Formula & Symmetry & Theory & Remark & Result \\
\hline
amorphous hafnium silicon niobium yttrium oxide (Si/(Hf+Si+Nb+Y) = 0.27, Nb/(Hf+Si+Nb+Y) = 0.19, Y/(Hf+Si+Nb+Y) = 0.02) & - & ML-r²SCAN+rVV10 & a learned potential made the glass & mass density (ρ) 6.27 g/cc \\
YMg$_2$Zn$_4$Rh$_{10}$ & Pnma & ML-DFT-r2SCAN & - & estimated VBM–CBM gap 0.00 eV \\